NaZnSb (Pnma) was studied in ML-r2SCAN+rVV10, where its hole mass equals 0.320 m_e.
Within ML-r2SCAN+U+rVV10, RbCu<sub>2</sub>FeBr<sub>8</sub> (P-1) is found to have a hole mass of 3.9 m_e.
NaNb2O4(AsO4) (P21/c) was studied in ML-r2SCAN, where its hole mass equals 7.9 m_e.
Ba<sub>2</sub>AmPaB<sub>4</sub>O<sub>12</sub> (Fm-3m) was studied in ML-r2SCAN, where its hole mass equals 16.7 m_e.
SrFe(OH)<sub>2</sub>Cl<sub>2</sub> (P3m1) was studied in ML-r2SCAN, where its hole mass equals 25.8 m_e.
Within ML-HSE06 with spin-orbit coupling where it matters, averaged at 300 K, over all directions, Zn<sub>2</sub>InNbN<sub>4</sub> (Pm) is found to have a mean hole mass in HSE06 of 1.06 mₑ.
C<sub>22</sub>H<sub>18</sub>N<sub>4</sub>O<sub>4</sub> (P-1) was studied in ML-r2SCAN+rVV10, where its hole mass equals 7.9 m_e.
Within ML-r2SCAN+rVV10, NaLiReBr<sub>6</sub> (P-31c) is found to have a hole mass of 4.2 m_e.